crystal  space group  theory  θ$_{Debye}$ [K]
BaCd2CoF8  P2/m  ML-r2SCAN+U  275
SrCaZr2Ge2O10  P21  ML-r2SCAN  468
HgZnS2  I-42d  ML-r2SCAN+rVV10  231
Sr$_2$CaAl$_2$As$_4$  C2/m  ML-r2SCAN  298
Rb$_2$Nb$_3$S$_6$  R32  ML-r2SCAN+rVV10  322
Hf$_3$Nb$_2$Co$_2$  I4/mmm  ML-r2SCAN  290
Ni2Sc2O5  C2  ML-r2SCAN+U  606
Sr$_{12}$MgSn$_{16}$Rh$_7$  C2/m  ML-r2SCAN+rVV10  229
TiNbMoCo  P4mm  ML-r2SCAN  376
BaTa3Zn2GaAu2  I-4m2  ML-r2SCAN  222
ScAl$_2$In  Fm-3m  ML-r2SCAN  403
La$_2$Ga$_3$Sn$_3$  Pmmm  ML-r2SCAN  238